Surrogate-model predictions for known or invented materials (not simulated directly).

When Ti5V6Sb4O35 (space group Cmce) is calculated with ML-r2SCAN (remark: without LO-TO splitting), the highest zone-center phonon is 1030 cm⁻¹.
We ran ML-r2SCAN on LaIr6Si6 (space group P6/mmm) and found that its plasma frequency is 4.09 eV.
We ran ML-r2SCANh on Ba3Mo2As4 (space group F-43m) and found that its estimated band gap is 0.50 eV.
When amorphous 90.7TiO2-9.3Nb2O5 (mol%) is calculated with ML-r2SCAN with HSE06's shift (remark: a learned potential made the glass; this method failed a lab check), the estimated Tauc gap is 4.01 eV.
When NiBi2 on Ge(110) is calculated with ML-r2SCAN with HSE06 band edges (remark: this method failed a lab check), the electron barrier is 0.62 eV.
We ran ML-r2SCAN+rVV10 with HSE06 band edges on monolayer ZrS3 on Au(100) (remark: this method failed a lab check) and found that its electron barrier is 0.17 eV.
When the InGaAs2 (110)/Y2In interface is calculated with ML-r2SCAN, the interface energy is -1.65 J/m².
We ran ML-r2SCAN on LaZn4Ag5 (space group P-43m) and found that its plasma frequency is 4.81 eV.